This document contains no calculations or measurements, only machine-learned estimates of what each named method would give. Some random noise has been added.

Here the relaxed separation work (lower of the values for leaving the impurity on the film or on the substrate) for Os(0001) bonded to C54-type TiSi2(010) with Mn at a coverage of 0.38 ML in between (remark: not checked against measurements) is given by estimated r2SCAN as about 4.6 J/m².
For the relaxed adhesion energy (work per area to split the interface, minimized over which surface keeps the impurity) of the interface between Cu(111) and Ta3N5(011) (pseudobrookite structure) containing Cl impurities at 8.9e14 cm⁻² (remark: not checked against measurements), estimated r2SCAN yields 0.2 J/m².
Density functional theory with estimated r2SCAN+rVV10 puts the interfacial work of separation (both surfaces relaxed, impurity retained by the one that binds it more strongly) for TiSi(210) (FeB structure) coated with TiN(001), with 1.1e15 N atoms per square centimetre at the boundary (remark: this method has passed no lab check, and failed one on pairs that react) at 0.79 J/m2.
Estimated r2SCAN predicts the separation energy per unit area (after relaxation, impurity kept on the side that minimizes the energy) for Rh(111) in contact with PtSi(011) (MnP structure) across an interface containing 3.2 atoms of O per square nanometre (remark: not checked against measurements) to be 2.0 J/m2.
With estimated r2SCAN+rVV10, the interfacial work of separation (both surfaces relaxed, impurity retained by the one that binds it more strongly) for the TiN(001)/CaF2(110) (fluorite structure) stack with Mn at a coverage of 0.11 ML between the layers (remark: this method failed a lab check: a work of adhesion's change between two substrates) is about 0.9 J/m2.
